Estimated by a model fitted to DFT

When NbIr(101) (P4/mmm) on a DyCl$_{3}$(001) (Cmcm) substrate is calculated with ML-estimated r2SCAN+rVV10 (remark: this method failed a lab check: work of separation), the work of separation is 1 J/m².
We ran ML-estimated r2SCAN+rVV10 on YOF(0001) (R$\bar{3}$m) on a Ba$_{3}$Nb$_{2}$O$_{8}$(0001) (R$\bar{3}$m) substrate and found that its work of separation is 0.29 J/m².
We ran ML-estimated r2SCAN+rVV10 on CdCN$_{2}$(11$\bar{2}$0) (R$\bar{3}$m) on a BaCO$_{3}$(101) (Pnma) substrate and found that its work of separation is 0.86 J/m².
When Au(111) (Fm$\bar{3}$m) on a Zn$_{2}$SiO$_{4}$(11$\bar{2}$0) (R$\bar{3}$) substrate is calculated with ML-estimated r2SCAN+rVV10 (remark: this method failed a lab check: work of separation), the work of separation is 0.89 J/m².